Machine-learning estimates for real and hypothetical materials (not calculations):

Calculations on RbCa2Tl2Zn4Br15 (No. 35) with ML-r2SCAN and r2SCAN+rVV10 yield an electronic permittivity of 3.34.